Si(110) contacted by MoN, with interfacial Cl
functional: ML-DFT (r2SCAN)
interfacial energy per unit area (γ$_{int}$): -3.04 J/m^2